Surrogate-model predictions:

| crystal | symmetry | functional | ΔEf [eV/atom] |
|---|---|---|---|
| hexagonal Tl2ZrHf3O9 | P63/m | ML-HSE | -2.95 |
| orthorhombic La2Pt4InSi3 | Cmm2 | ML-r²SCAN | -1.09 |
| monoclinic CsMgScTe2S | P2/m | ML-r²SCAN+rVV10 | -1.53 |
| monoclinic ZrSi2N4 | P21 | ML-r²SCAN | -1.39 |
| monoclinic Ga3SeS2 | C2/m | ML-HSE06+D3 | -0.68 |
| cubic Sn3Sb4 | P-43m | ML-r²SCAN+rVV10 | 0.04 |
| Sc2Ca2Fe | P21/m | ML-r²SCAN | 0.12 |
| hexagonal Al3Ni3Cr | P63/m | ML-r²SCAN | -0.37 |